formula  space group  case  method  remark  E(0/+) - E_VBM [eV]
Mg5ZnO6  C2/m  Fe on Zn's site  ML-HSE06 hybrid DFT  further charges may be stable  2.93
Zn₂TeSe  I-42d  Al substitutional on Zn  ML-r2SCAN+rVV10 with HSE06 band edges  further charges may be stable  2.26
K₂RuTe₃O₁₂  R-3m  Dy substitutional on Ru  ML-r2SCAN meta-GGA  further charges may be stable; 4f levels left out  0.76
Ca12TeSeS10  R3  Te vacancy  ML-HSE06 hybrid DFT  further charges may be stable  2.35
zirconium(IV) oxide  P2₁/c  Nb substitutional on Zr  ML-r2SCAN with HSE06 band edges  further charges may be stable  3.73
Ba₂ZrTiO₆ (barium zirconium titanium oxide)  Fm-3m  Li interstitial  ML-HSE06 hybrid DFT  further charges may be stable  3.73
Mg₃MoN₄ (magnesium molybdenum nitride)  Pmn2₁  S substitutional on N  ML-HSE06 hybrid DFT  further charges may be stable  3.18
CsFeTeSe  P2₁/c  Zr substitutional on Cs  ML-HSE06 hybrid DFT  further charges may be stable  1.17